Estimates, from a fitted model

For each compound: ML-estimated electron affinity [eV]; ML-estimated energy gap [eV]; ML-estimated enthalpy of formation [eV/atom]; ML-estimated thermal conductivity [W/mK]; ML-estimated Debye θ [kelvin]
BaCu1.92Tl0.08GeSe4: 3.73, 1.9, -0.8, 0.74, 230
Ag3SbTe0.04Se3.96: 4.63, 0.77, -0.15, 0.36, 150
CsCa0.98Tm0.02Br2.7I0.3: 1.13, 6.1, -2.3, 0.58, 150
K0.4Cs0.6Br (Fm-3m): 0.54, 6.8, -2.1, 1.1, 130
Ag3SnGe3Rh3S14: 4.75, 1.3, -0.48, 1.1, 280
Cl6IK2LiPb: 3.30, 2.7, -1.5, 0.39, 150
Cd9As4P2: 4.02, 0.19, -0.17, 1.6, 190
KBr0.94H0.06: 0.78, 6.9, -2.0, 2.2, 170
Ar0.96Au0.04: 0.91, 10.8, -0.9, 3.1, 91
Hg3N2: 4.13, 0.9, 0.44, 3.1, 140
NaSi3HgN3O3: 3.20, 3.6, -1.7, 3.7, 440
P0.05Ge0.95: 4.41, 0.67, -0.01, 8, 350
BrF: 4.58, 2.7, -0.58, 1.3, 140
In0.96Al0.04CuS2: 4.65, 1.5, -0.64, 4.4, 280
Na3AlN2 (P2_1/c): 1.33, 2.2, -0.62, 3.9, 500
Y2Te3: 3.97, 1.1, -1.6, 1.7, 210